Surrogate-model predictions

Task: estimate the ML-r²SCAN result for F_i migration in scandium oxide Sc2O3 (Ia-3) (bixbyite, 1+ charge state).
Answer: migration barrier 2.16 eV

Q: What does ML-estimated HSE give for a nitrogen interstitial neighboring magnesium on the aluminum site in aluminum nitride AlN?
A: The binding energy Eb (isolated defects minus complex) for (Mg_Al–N_i)′ from Mg_Al′ + N_i× is 0.39 eV.

Q: What does ML-predicted HSE give for a copper interstitial neighboring lithium on the molybdenum site in molybdenite (MoS2) (P6_3/mmc) (remark: shallow levels aren't counted)?
A: The (-/2-) level relative to the valence band maximum is 0.59 eV.

Task: estimate the estimated r²SCAN result for Sr migration by the vacancy mechanism in GaAs (F-43m) (zinc-blende, on Ga's site, paired with a vacancy of Ga, charge -4).
Answer: migration barrier 2.38 eV

Task: estimate the surrogate HSE result for S on O's site next to Se on O's site in wurtzite BeO (P63mc).
Answer: binding energy Eb (isolated defects minus complex) for (S_O–Se_O)•• from S_O• + Se_O• 0.93 eV

Q: What does ML-estimated HSE give for phosphorus on the hafnium site neighboring barium on the hafnium site in hafnium oxide HfO2 (Pca2_1) (remark: shallow levels aren't counted)?
A: The (3-/5-) level's depth below the conduction band minimum is 0.66 eV.

Q: What does ML-HSE give for a nitrogen vacancy neighboring strontium on the boron site in c-BN (remark: shallow levels aren't counted)?
A: The (0/-) level relative to the valence band maximum is 4.71 eV.

Task: estimate the surrogate HSE result for beryllium on a lattice site neighboring silver on a lattice site in C (Fd-3m).
Answer: binding energy Eb (isolated defects minus complex) for neutral pair from neutral constituents 6.77 eV

Task: estimate the ML-HSE result for zinc on the silicon site neighboring calcium on the silicon site in alpha-quartz SiO2 (P3_221) (remark: shallow levels aren't counted).
Answer: (3-/4-) level's depth below the conduction band minimum 3.05 eV

Q: What does ML-HSE give for zirconium on the aluminum site neighboring sodium on the aluminum site in theta-Al2O3 (remark: shallow levels aren't counted)?
A: The (0/-) level relative to the valence band maximum is 1.13 eV.

Q: What does ML-predicted HSE give for sodium on the silicon site neighboring calcium on the zirconium site in zircon-type ZrSiO4?
A: The binding energy Eb (isolated defects minus complex) for (Ca_Zr–Na_Si)• from Ca_Zr× + Na_Si• is 1.62 eV.

Task: estimate the ML-HSE result for a vacancy of In next to interstitial Mn in InGaZnO4 (P2/m) (an ordered alloy).
Answer: binding energy Eb (isolated defects minus complex) for (V_In–Mn_i)••• from V_In× + Mn_i••• 3.86 eV

Q: What does ML-estimated HSE give for yttrium on the gallium site neighboring carbon on the oxygen site in beta-Ga2O3 (C2/m)?
A: The binding energy Eb (isolated defects minus complex) for (C_O–Y_Ga)•• from C_O•• + Y_Ga× is -0.07 eV.

Q: What does ML-predicted HSE give for a vacancy of Ga next to interstitial Cr in wurtzite GaN (P63mc) (remark: shallow levels aren't counted)?
A: The (0/-) level relative to the valence band maximum is 2.06 eV.

Task: estimate the surrogate HSE result for Y on Si's site next to Zr on Si's site in Si2N2O (Cmc21) (remark: shallow levels aren't counted).
Answer: (-/2-) level relative to the valence band maximum 6.14 eV

Task: estimate the ML-HSE result for zirconium on the gallium site neighboring antisite gallium on the arsenic sublattice in CuAu-I ordered In0.5Ga0.5As (an ordered alloy).
Answer: binding energy Eb (isolated defects minus complex) for (Ga_As–Zr_Ga)′ from Ga_As′′ + Zr_Ga• 0.87 eV

Task: estimate the ML-estimated HSE result for an oxygen vacancy neighboring beryllium on the germanium site in rutile GeO2 (P4_2/mnm).
Answer: binding energy Eb (isolated defects minus complex) for neutral pair from neutral constituents 5.75 eV

Task: estimate the ML-estimated HSE result for Cr_i migration in YOF (R-3m) (rhombohedral, 3+ charge state).
Answer: migration barrier 1.75 eV

Task: estimate the ML-r²SCAN result for C_i migration in ordered Si0.5Ge0.5 (F-43m) (ordered zinc-blende, 2- charge state).
Answer: migration barrier 0.96 eV

Q: What does ML-HSE give for antisite selenium on the tungsten sublattice neighboring lithium on the tungsten site in 2H-WSe2 (P6_3/mmc) (remark: shallow levels aren't counted)?
A: The (2-/3-) level relative to the valence band maximum is 1.25 eV.

Task: estimate the surrogate HSE result for copper on the zinc site neighboring beryllium on the zinc site in cubic ZnS.
Answer: binding energy Eb (isolated defects minus complex) for neutral pair from neutral constituents 0.15 eV

Q: What does estimated HSE give for yttrium on the strontium site neighboring sodium on the strontium site in antiferrodistortive SrTiO3?
A: The binding energy Eb (isolated defects minus complex) for Fermi level in the middle of the gap is -0.13 eV.

Task: estimate the ML-estimated HSE result for a lanthanum interstitial neighboring beryllium on the aluminum site in rhombohedral LaAlO3 (R-3c).
Answer: binding energy Eb (isolated defects minus complex) for (Be_Al–La_i)• from Be_Al′ + La_i•• 1.26 eV

Q: What does ML-estimated HSE give for strontium on the magnesium site neighboring sulfur on the oxygen site in magnesium oxide MgO?
A: The binding energy Eb (isolated defects minus complex) for (S_O–Sr_Mg)•• from S_O•• + Sr_Mg× is 0.52 eV.

Task: estimate the estimated HSE result for a fluorine interstitial neighboring a chromium interstitial in Si (remark: shallow levels aren't counted).
Answer: (2+/0) level relative to the valence band maximum 0.24 eV

Q: What does ML-predicted HSE give for a nitrogen interstitial neighboring titanium on the tin site in α-SnO (P4/nmm)?
A: The binding energy Eb (isolated defects minus complex) for (Ti_Sn–N_i)′ from Ti_Sn× + N_i′ is 0.35 eV.

Q: What does ML-predicted HSE give for indium on the hafnium site neighboring fluorine on the oxygen site in ordered Hf0.5Zr0.5O2 (Pc) (an ordered alloy) (remark: shallow levels aren't counted)?
A: The (+/0) level's depth below the conduction band minimum is 5.14 eV.

Q: What does ML-estimated HSE give for zinc on the zirconium site neighboring aluminum on the zirconium site in monoclinic ZrO2 (P2_1/c) (remark: shallow levels aren't counted)?
A: The (+/0) level relative to the valence band maximum is 0.55 eV.

Q: What does ML-predicted HSE give for antimony on the zinc site neighboring beryllium on the zinc site in zinc oxide ZnO?
A: The binding energy Eb (isolated defects minus complex) for (Be_Zn–Sb_Zn)•• from Be_Zn× + Sb_Zn•• is 0.27 eV.

Task: estimate the estimated HSE result for As on P's site next to W on In's site in zinc-blende InP (F-43m).
Answer: binding energy Eb (isolated defects minus complex) for neutral pair from neutral constituents 0.29 eV

Task: estimate the surrogate HSE result for a nitrogen interstitial neighboring gold on the carbon site in 4H-SiC.
Answer: binding energy Eb (isolated defects minus complex) for Fermi level in the middle of the gap 1.55 eV

Task: estimate the ML-HSE result for a carbon interstitial neighboring arsenic on the tin site in rutile SnO2 (P4_2/mnm).
Answer: binding energy Eb (isolated defects minus complex) for Fermi level at the conduction band minimum 1.91 eV